Every entry in this file is a machine-learned estimate of what the listed functional would return, not a calculated or measured result. Some random noise has been added.

According to surrogate HSE06, the sequential binding energy (energy with which the preformed neutral cluster holds one further neutral interstitial) for the Co interstitial added to the Te2V cluster in Si (Fd-3m) equals about 2.21 eV.
Property: interstitial trapping energy (energy before capture minus energy after, neutral charge states throughout); system: S at an interstitial site attached to a vacant site bordered by three B in substitutional positions in silicon; surrogate HSE06 value: 5.8 eV.
Result for the NiAl(110)/MoSi2(001) (molybdenum disilicide structure) stack with O impurities at 6.5e14 cm⁻² between the layers (remark: this method has passed no lab check, and failed one on pairs that react), surrogate r2SCAN+rVV10 level, interfacial work of separation (both surfaces relaxed, impurity retained by the one that binds it more strongly): 2.40 J/m2.
Within surrogate r2SCAN, the bulk-to-interface segregation energy for B at an interstitial site at the Si(111) face beneath a layer of Cr (remark: an idealized interface) comes to -3.16 eV.
The surrogate r2SCAN+rVV10 impurity-modified work of separation for Rh(111) on rhombohedral perovskite-type LaAlO3(10-14) with a sheet density of 4.1e14 C atoms per cm² between them (remark: this method failed a lab check: a work of adhesion's change between two substrates) is about 1.4 J/m².
Surrogate r2SCAN puts the relaxed film-substrate work of separation for Ir(111) on ruthenium diboride-type OsB2(110) with 0.55 ML of H where the two meet (remark: not checked against measurements) at 1.7 J/m2.
Estimated interface segregation energy for an interstitial Ru atom at the interface of Si(001) with an overlayer of amorphous Sc0.9Al0.1O1.5 (remark: an idealized interface; a learned potential made the glass) (surrogate r2SCAN): -0.8 eV.
The surrogate r2SCAN relaxed work of adhesion for Re(0001)/tungsten carbide-type MoC(10-10) with O at 4.9 atoms per nm² between film and substrate (remark: not checked against measurements) is about 2.4 J/m².
Q: What is the surrogate r2SCAN relaxed work of separation (impurity left on the energetically preferred surface) for an overlayer of Ag(111) on rutile-type TiO2(110) with S at a coverage of 1/2 ML at the buried interface (remark: not checked against measurements)? A: about 0.2 J/m².
The surrogate HSE06 value of the interstitial-to-cluster binding energy for a vacancy whose nearest neighbours include four B in silicon with Nb at an interstitial site attached (remark: all defects neutral) is 3.7 eV.
The neutral-pair binding energy (positive when the pair is more stable than its separate neutral parts) that surrogate HSE06 assigns to the nearest-neighbour pair of Ni at an interstitial site and Mo at an interstitial site in Y2O3 (Ia-3) is 0.9 eV.
As for substitutional N and the Mo interstitial in adjacent positions in the Si (Fd-3m) lattice, the binding energy (neutral pair relative to its separate neutral parts, positive if bound) with surrogate HSE06 comes out at about 2.1 eV.
For one W atom in an interstitial position with Nb on the Ge sublattice as its nearest neighbour in SiGe, ordered as zinc blende (the real alloy is random) (remark: all defects neutral), the binding energy at the surrogate HSE06 level of theory is 1.4 eV.
